# Predictions of a model fitted to DFT for materials that may not exist

BiP (space group R3m, no. 160)
functional: ML-r²SCAN+rVV10, quasi-harmonic to first order
mean linear thermal expansion at 300 K by r2SCAN: 10.2 10⁻⁶/K

Be₃MoN₄ (space group P6₃mc, no. 186)
functional: ML-r²SCAN
shear modulus: 119 GPa

(100) KBaGeNbO₆ surface (space group F-43m, no. 216)
functional: ML-r²SCAN+rVV10
surface energy: 1.23 J/m2

SnScS2 (space group P63/mmc), (0001) surface
functional: ML-r²SCAN
surface energy: 0.23 J/m2

Sr₁₀TeSe₈S (space group I4/m, no. 87)
functional: ML-r²SCAN+rVV10
predicted band gap: 2.48 eV

amorphous Ti0.6Zn0.4O1.6 on monolayer WS2
functional: ML-r²SCAN with hybrid band edges
remark: a learned potential made the glass; this method failed a lab check
electron barrier: 0.77 eV

NaYCd₂S₄ (space group P-3m1, no. 164)
functional: ML-r²SCAN
remark: without LO-TO splitting
highest zone-center phonon: 324 cm-1

orthorhombic CrB (010)/trigonal SrMg₂As₂ (10-11)
functional: ML-r²SCAN+rVV10 with HSE06 band edges
remark: this method failed a lab check
electron barrier: 0.43 eV

BeGeAsP (space group Cc), Li on Be's site
functional: an ML model of the study of a defect (r²SCAN, against HSE06's band edges)
remark: further charges may be stable
defect's formation energy in mid-gap, under the growth that favours it: 0.92 eV

a-GeTe (atomic ratio Ge:Te = 14:86)
functional: ML-r²SCAN+D3
remark: a learned potential made the glass
formation energy: 0.09 eV/atom

(211) Ta₅Ge₃ surface (space group I4/mcm, no. 140)
functional: ML-r²SCAN
work function: 4.28 eV

(0001) Ge₂WSe₄ surface (space group P6₃/mmc, no. 194)
functional: ML-r²SCAN+rVV10
ionization potential: 4.97 eV

LaB4N5 (space group P3m1)
functional: ML-r²SCAN
predicted band gap: 1.67 eV

VCo₂Ga/GaAs (100) stack
functional: ML-r²SCAN
interface energy: 1.64 J/m²

Lu₃Zn/amorphous HfSiO₄ interface, with 7 O/nm² at the interface
functional: ML-r²SCAN
remark: a learned potential made the glass
unrelaxed work of separation: 2.97 J/m²

NaVO₂F₂ (space group P2/c, no. 13), neutral vanadium vacancy, under vanadium-rich conditions
functional: ML-r²SCAN
formation energy: 12.53 eV

Nb(110) on SrMoO4(112) (scheelite structure)
functional: ML-r²SCAN+rVV10 with HSE06 band edges
electron barrier: 0.70 eV

La₄GaCu₃Ag₆Au₂ (space group P4mm, no. 99)
functional: ML-r²SCAN
predicted band gap: 0.00 eV

KNaSmYO₄ (space group P-1, no. 2)
functional: ML-r²SCAN, quasi-harmonic to first order
mean linear thermal expansion at 300 K by r2SCAN: 13.5 10⁻⁶/K

AgGaS2 (space group P3m1), (10-10) surface
functional: an ML model of the study of adsorption in HSE06+D4 (starting from r²SCAN+rVV10's structures)
adsorption energy of O by HSE06+D4: 2.05 eV

ScTi₂GeAuO₉ (space group P2₁/m, no. 11)
functional: ML-r²SCAN
mean lattice thermal conductivity with one isotope of each element at 300 K by the Boltzmann equation in r2SCAN: 6.1 W/(m K)

Ca₃O (space group P-3m1, no. 164)
functional: ML-r²SCAN
resistivity at 300 K: 11.8 μΩ cm

Th₆IrS₄ (space group Cmcm, no. 63)
functional: ML-r²SCAN
predicted band gap: 0.00 eV

MgSe₀.₁₂₅S₀.₈₇₅/ZnTe₀.₅₆₂₅S₀.₄₃₇₅, (001) orientation, at the in-plane lattice constant of InP
functional: ML-HSE06 + SOC
remark: this method failed a lab check
electron barrier from the first layer into the second: -0.28 eV